Machine-learning estimates, not calculations

HfZrO4 (space group Pc), one P atom in place of a host Hf atom and the P_Zr substitutional defect on neighbouring sites, an ordered alloy / ML-predicted HSE06 / energy lowering upon pairing, P_Hf(-1) + P_Zr(-3) → P_Hf–P_Zr(-4) 0.72 eV
beta-Si3N4, nearest-neighbour configuration of one Be atom in place of a host Si atom and an interstitial O atom / ML-predicted HSE06 / binding energy (positive if they attract) (Be_Si(-2) + O_i(-2) → Be_Si–O_i(-4)) -1.53 eV
corundum (Al2O3), Sc occupying one Al site in the first coordination shell of interstitial C / ML-estimated HSE06 / energy lowering upon pairing, Sc_Al(0) + C_i(-1) → Sc_Al–C_i(-1) 0.77 eV
silicon, substitutional Pd on the Si sublattice paired with interstitial N / ML-HSE06 (remark: shallow levels aren't counted) / ε(0/-1) − E_V 0.75 eV
zircon-type HfSiO4, Al_Hf-Zr_Hf complex / surrogate HSE06 (remark: shallow levels aren't counted) / CBM-referenced depth of ε(-1/-2) 0.82 eV
HfO2 (space group Pca21), Hf on O's site next to Si on Hf's site / ML-predicted HSE06 (remark: shallow levels aren't counted) / -1/-2 thermodynamic level (from VBM) 4.96 eV
SiC, In(i) in charge state +1, 4H / ML-predicted r2SCAN / rate-limiting migration barrier 1.72 eV
alpha-quartz SiO2 (space group P3221), Li-on-Si substitution immediately neighbouring Zr at a site normally held by Si / ML-predicted HSE06 / binding energy (positive if they attract) (Li_Si(-3) + Zr_Si(0) → Li_Si–Zr_Si(-3)) 0.42 eV
C (space group Fd-3m), B substituting for C next to Si on the C site / surrogate HSE06 (remark: shallow levels aren't counted) / 0/-1 level relative to the VBM 1.66 eV
GaAs, Ga-site Ta with an adjacent Ga vacancy with charge -1, zinc-blende / ML-predicted r2SCAN / long-range migration barrier 2.02 eV
monoclinic ZrO2, one Cu atom in place of a host Zr atom immediately neighbouring a single Nb atom replacing Zr / ML-predicted HSE06 (remark: shallow levels aren't counted) / -3/-4 level relative to the VBM 5.02 eV
wurtzite ZnO (space group P63mc), single Zn interstitial immediately neighbouring Sn on the Zn sublattice / surrogate HSE06 (remark: shallow levels aren't counted) / +4/+2 level relative to the VBM 1.45 eV
ZnS (space group F-43m), Ta migration by the interstitial mechanism, zinc-blende, charge +2 / estimated r2SCAN / migration enthalpy 1.16 eV
zinc-blende ZnTe, Ge_Zn-Fe_i complex / ML-HSE06 (remark: shallow levels aren't counted) / transition level above valence band (+3/+2) 0.18 eV
β-Ga2O3 (space group C2/m), nearest-neighbour configuration of Te on the O sublattice and a single Al atom replacing Ga / ML-HSE06 / binding energy for E_F pinned at the host's own trapped hole's level 0.5 eV
wurtzite GaN (space group P63mc), single F interstitial immediately neighbouring C on the N sublattice / ML-estimated HSE06 (remark: shallow levels aren't counted) / +4/+2 charge-state transition energy above the VBM 0.36 eV
bixbyite Y2O3, complex of phosphorus on the yttrium site and the oxygen vacancy / estimated HSE06 (remark: shallow levels aren't counted) / +2/+1 level below the conduction band minimum 2.17 eV
bulk hexagonal BN, lutetium atom occupying a boron site next to an extra, interstitial chlorine atom / ML-estimated HSE06 (remark: shallow levels aren't counted) / distance of the +1/-1 level below the conduction band 2.2 eV
zinc-blende InP, Ag_In-B_In complex / ML-estimated HSE06 (remark: shallow levels aren't counted) / E_C − ε(-1/-2) 0.73 eV
zinc-blende CdTe, C(i) in charge state +2 / ML-predicted HSE06 / migration barrier 0.95 eV
TaN, B on the N site paired with a N vacancy, WC-type / ML-estimated r2SCAN / migration energy 4.43 eV
bixbyite In2O3 (space group Ia-3), first-neighbour pair formed by Cu on the In sublattice and Sc at a site normally held by In / ML-HSE06 / defect-pair binding energy for Cu_In(-1) + Sc_In(0) → Cu_In–Sc_In(-1) 0.14 eV
LaAlO3 (space group R-3c), interstitially diffusing Ni in charge state 0, rhombohedral / ML-estimated r2SCAN / migration barrier 1.19 eV
α-quartz germanium dioxide, interstitial vanadium diffusion, singly positive / ML-HSE06 / migration barrier 0.62 eV